Estimates for ideal, clean interfaces

crystal & method & remark & interface separation energy [J/m^2] \\
\hline
P-31c Ti6O(10-10) on Pcca BiGaO3(100) & ML-predicted r2SCAN+rVV10 & this method failed a lab check: work of separation & 4.42 \\
ruthenium aluminide (110)/Nb$_{21}$S$_{8}$(110) junction & ML-predicted r2SCAN+rVV10 & - & 4.11 \\
osmium(10$\bar{1}$0)/rhombohedral molybdenum disulfide (0001) junction & ML-predicted r2SCAN+rVV10 & this method failed a lab check: work of separation & 1.54 \\
LiPb(10$\bar{1}$1)/cobalt monogermanide (110) junction & ML-predicted r2SCAN+rVV10 & - & 1.78 \\
neodymium(0001)/tungsten carbide (10$\bar{1}$0) junction & ML-predicted r2SCAN+rVV10 & - & 3.71 \\
Fm-3m Co2MnAl(111) on Pm-3m RuAl(110) & ML-predicted r2SCAN+rVV10 & - & 4.32 \\
Co$_{2}$MnSi(110)/V$_{3}$Sb(110) junction & ML-predicted r2SCAN+rVV10 & - & 4.87 \\
LaRh$_{2}$(111)/PrHg(111) junction & ML-predicted r2SCAN+rVV10 & - & 3.19 \\